Neural-network predictions for possibly hypothetical materials (not simulated directly).

With ML-r²SCAN+rVV10 shifted to the HSE06 gap, we obtain for KInSe2 (space group I4/mcm) a refractive index at 589 nm (along c) of 2.71.

Calculations on Ba9Ag12Bi5P10Pd6 (space group Immm) with ML-DFT-r2SCAN yield an absorption of a small sphere in water (700 to 1350 nm) of 7.27 μm²/μm³.

With ML-r²SCAN+rVV10, we obtain for a Sn2SSe3(20-1) slab (space group Pm) (from the bulk band edges) an electron affinity of 5.42 eV.

With ML-DFT-r2SCAN, we obtain for RuAu3Bi4 (space group P4/mmm) a Poisson ratio of 0.405.

Calculations on HoRbSe2 (space group P-421m) (at 300 K) with ML-r²SCAN+rVV10 yield a tunnelling percent of conductivity of 4.5.

Calculations on YMgPd4In2 (space group R-3m) with ML-DFT-r2SCAN yield an interband ε2 (0.5 eV) of 77.

With ML-DFT-HSE06, we obtain for zinc molybdate (space group C2/m) a refractive index of 1.88.

With ML-DFT-r2SCAN, we obtain for PbCuF6 (space group C2) a Debye temperature of the mean phonon frequency of 479 K.

With ML-r²SCAN+U and HSE06, we obtain for LiLa4NiO8 (space group Cmmm) a birefringence of 0.080.

With ML-r²SCAN with HSE06 band edges, we obtain for Sn on Bi's site in Bi2In4S9 (space group P-3c1) (in the growth that favours it most) (remark: further charges may be stable) a formation energy with Fermi level at valence band top (charge -1) of 1.40 eV.

With ML-DFT-r2SCAN, we obtain for La2YIr3 (space group Cmmm) an interband ε2 (5 eV) of 11.1.

With ML-r²SCAN with HSE06 band edges, we obtain for a native oxygen interstitial in MgGe4O9 (space group C2) (under the most favorable growth conditions for the defect) (remark: further charges may be stable) a formation energy with Fermi level at valence band top (charge +1) of 1.15 eV.

Calculations on Sb4As2Te3 (space group R-3m) with ML-DFT-r2SCAN yield a states at Fermi level of 0.0330 per eV per atom.

Calculations on KMgF3(100) (Pm-3m) on top of MoO3(100) (Pnma) with ML-r²SCAN+rVV10 with HSE06 band edges yield a conduction offset (film less substrate) of 5.98 eV.

With ML-r²SCAN+rVV10 with HSE06 band edges, we obtain for nitrogen substituting for tellurium in cubic zinc telluride (remark: further charges may be stable) a transition level below conduction band (0/-1) of 2.24 eV.

Calculations on BaLi4Ta2Zn3O10 (space group P-1) with ML-DFT-r2SCAN yield a distance to the next valence band of 0.947 eV.